Output of a DFT surrogate for possibly hypothetical materials

Within ML-r2SCAN+rVV10, monolayer PtSe2 on Pd(100) is found to have an unrelaxed W_sep of 1.79 J m⁻². Within ML-r2SCAN meta-GGA, a neutral vacant iodine site (Va_I) in Hg2NaO2I (space group P6222, no. 180) (iodine-rich environment) is found to have a ΔE_f of 2.14 eV. Within ML-r2SCAN meta-GGA, Rh5Sn2Zn2Sr2 (space group Cm, no. 8) is found to have a formation enthalpy of -0.49 eV per atom. A dilute Ni solute in Mo (space group Im-3m) was studied in ML-r2SCAN meta-GGA, where its enthalpy of solution from the pure element equals 0.87 eV. Within ML-r2SCAN+rVV10, a film of Ru(0001) on B-terminated aluminium diboride-structured ScB2(0001) (remark: this method failed a lab check) is found to have an interfacial work of separation of 5.91 J m⁻². Within ML-r2SCAN meta-GGA, a dilute Zn impurity in alpha-tantalum is found to have an enthalpy of solution from the pure element of 0.28 eV. the Bi2Sn2O7(110)/Cu2GeS3(010) heterojunction was studied in ML-r2SCAN+rVV10 with HSE06 band edges, where its valence band offset E_v(Bi2Sn2O7) − E_v(Cu2GeS3) equals -2.07 eV. Within ML-r2SCAN meta-GGA, GaBiS3 (space group P21/m, no. 11) is found to have a high-frequency dielectric constant ε_∞ (r2SCAN) of 7.34. Bromine at the oxygen position (Br_O) in CaMg(CO3)2 (calcium magnesium carbonate) (space group R-3, no. 148) (under the most favorable growth conditions for the defect) was studied in ML-r2SCAN with HSE06 band edges (remark: further charges may be stable), where its ΔH_f (E_F = E_VBM + E_g/2) equals 3.55 eV. the Ba2MgWO6(111)/VBO4(110) (I41/amd) heterojunction was studied in ML-r2SCAN+rVV10 with HSE06 band edges, where its valence band offset E_v(Ba2MgWO6) − E_v(VBO4) equals 2.03 eV. The (100) surface of GaZrN2 (space group P4/mmm) was studied in ML-DFT (PBEsol), where its work function Φ equals 3.46 eV. The (20-1) facet of SiGa3S4 (space group P21/m, no. 11) was studied in ML-r2SCAN+rVV10, where its IP equals 5.95 eV.